{"formula": "PbPtGa2Ti6Zr6", "sg": "P1, no. 1", "case": "one lead and one titanium atom with their lattice sites swapped, charge: 0", "xc": "ML-r²SCAN", "formation energy of a close antisite pair [eV]": 0.85}